Properties predicted by machine learning for real and hypothetical materials:

[ML-r2SCAN] Sc4SbPt2Zn (space group R-3m): ρ0 × λ = 18.6 ×10⁻¹⁶ Ω m²
[ML-r2SCAN] ReMnSr2O6 (space group I4/m): TMF = 467 K
[ML-r2SCAN+U] BaLiP3O9 (space group P21/c): hole mass parallel to the c-axis = 10.8 m_e
[ML-r2SCAN] YAgSrSe3 (space group P21/m): averaged LO-phonon energy ELO = 24.5 meV